Estimates for ideal, clean interfaces

With ML-r2SCAN+rVV10, we obtain for CaIn2P2(0001) (P63/mmc)/Sr3GeO(100) (Pnma) a work of separation of 1.32 J/m².
Calculations on Im-3m V(111) on P42/mnm MnO2(100) with ML-r2SCAN+rVV10 (remark: this method failed a lab check: work of separation) yield a work of separation of 5.15 J/m².
With ML-r2SCAN+rVV10, we obtain for zirconium nitride (100) (Fm-3m)/bismuth vanadate (010) (Pbcn) (remark: this method failed a lab check: work of separation) a work of separation of 1.86 J/m².
Calculations on lanthanum tristannide (100) (Pm-3m)/lithium iodide (100) (Fm-3m) with ML-r2SCAN+rVV10 (remark: this method failed a lab check: work of separation) yield a work of separation of 0.45 J/m².